Properties predicted by machine learning for known or invented materials (not simulated directly)

ML-DD-RSH-CAM predicts that interstitial H in Ba2TiS4 (space group Pnma) (remark: further charges may be stable) has a (0/+) CTL above the VBM of 2.3 eV.
ML-HSE06 gives substitutional N on the S site in monoclinic Mg3Se2S (space group No. 9) (remark: further charges may be stable) a (0/+) CTL above the VBM of 0.4 eV.
ML-HSE06 predicts that substitutional S on the Se site in tetragonal ordered CdTe0.5Se0.5 (space group No. 115) (remark: further charges may be stable) has a (0/+) CTL above the VBM of 0.0 eV.
ML-HSE06 predicts that substitutional Fe on the Mg site in tetragonal Ga2MgSiN4 (space group No. 121) (remark: further charges may be stable) has a (0/+) CTL above the VBM of 2.1 eV.
ML-DD-RSH-CAM gives substitutional Se on the P site in cubic ordered InAs0.25P0.75 (space group No. 215) (remark: further charges may be stable) a (0/+) CTL above the VBM of 1.2 eV.
ML-r2SCAN+rVV10 with HSE06 band edges predicts that substitutional F on the Se site in triclinic Rb3GePSe7 (space group No. 2) (remark: further charges may be stable) has a (0/+) CTL above the VBM of 1.2 eV.
ML-r2SCAN+rVV10 with HSE06 band edges gives interstitial H in HgCd2Se3 (space group Cc) (remark: further charges may be stable) a (0/+) CTL above the VBM of 0.9 eV.
ML-r2SCAN+rVV10 with HSE06 band edges predicts that H in an interstitial position in tetragonal cadmium diarsenide (space group No. 98) (remark: further charges may be stable) has a (0/+) CTL above the VBM of 0.9 eV.
ML-HSE06 gives substitutional Ti on the Nb site in rhombohedral NbLaBa2O6 (space group No. 146) (remark: further charges may be stable) a (0/+) CTL above the VBM of 1.1 eV.
ML-HSE06 predicts that substitutional Er on the Ba site in monoclinic barium orthogermanate (space group No. 14) (remark: further charges may be stable; 4f levels left out) has a (0/+) CTL above the VBM of 4.7 eV.
ML-HSE06 predicts that substitutional La on the H site in triclinic C8H5N4NaO4 (space group No. 2) (remark: further charges may be stable) has a (0/+) CTL above the VBM of 1.7 eV.
ML-HSE06 gives substitutional N on the O site in orthorhombic Be4SiMoO9 (space group No. 44) (remark: further charges may be stable) a (0/+) CTL above the VBM of 0.9 eV.